Approximate values from a learned model for real and hypothetical materials:

[ML-r²SCAN+rVV10] Na2MnSnS4 (I-4): CBM effective mass = 1.0 m_0
[ML-r²SCAN+U] Sr3Ca2Ac5Cr5O20 (P-1): CBM effective mass = 1.8 m_0